# ML estimates for materials that may not exist (not calculations)

Within ML-HSE06, Ba2 Ga2 Ge2 In2 Se7 (C2) is found to have a high-frequency dielectric constant of 7.9.
Within ML-r2SCAN, Cs1 Lu1 S3 Zn1 (Cmcm) is found to have an ion-clamped dielectric constant (r²SCAN) of 4.5.
Co1 F5 Mo1 (I-4) was studied in ML-HSE06, where its high-frequency dielectric constant equals 2.4.
CuAl3Sb2Se2 (Fmm2) was studied in ML-r2SCAN, where its ion-clamped dielectric constant (r²SCAN) equals 9.
Within ML-HSE06, B1 Mg1 S4 Sc1 (C2/c) is found to have a high-frequency dielectric constant of 5.8.
La1 O4 Sb1 (P4_3) was studied in ML-r2SCAN, where its high-frequency dielectric constant equals 4.0.
S1 Se1 Sn1 (P2_1/c) was studied in ML-r²SCAN and r²SCAN+rVV10, where its high-frequency dielectric constant equals 5.9.
F4 K2 Zn1 (I4/mmm) was studied in ML-r2SCAN, where its high-frequency dielectric constant equals 2.1.
B4 Bi1 Hf2 O12 Tl1 (R-3) was studied in ML-HSE06, where its high-frequency dielectric constant equals 3.5.
Within ML-r2SCAN, Al1 As1 Be1 Te1 (P2_1/c) is found to have a high-frequency dielectric constant of 7.6.
Within ML-r2SCAN, Ag1 S1 Sc1 Se1 (P3m1) is found to have an ion-clamped dielectric constant (r²SCAN) of 8.
Within ML-HSE06, S1 Te3 Zn4 (R3m) is found to have a high-frequency dielectric constant of 6.8.
Cr4 Ge1 Hf5 O18 (P1) was studied in ML-HSEsol, where its high-frequency dielectric constant equals 4.6.
Pb1 S16 W4 Zn3 (C2/c) was studied in ML-r²SCAN and r²SCAN+rVV10, where its high-frequency dielectric constant equals 5.9.
Within ML-r2SCAN, P6 S18 Sc4 (C2/c) is found to have an ion-clamped dielectric constant (r²SCAN) of 5.5.
Within ML-HSE06, Ba2Te3O8 (P-1) is found to have a high-frequency dielectric constant of 3.3.